Output of a DFT surrogate for real and hypothetical materials:

| Compound | Symmetry | Method | ε_∞ |
|---|---|---|---|
| HFePO4 | P-6m2, #187 | ML-HSE06 | 2.89 |
| Ni2MnCl6 | P-31m, #162 | ML-HSE06 | 3.51 |
| LiDyAl2B14C | Imma | ML-r2SCAN | 8.8 |
| RbMg3VCdO7 | P-1 | ML-B3LYP | 2.99 |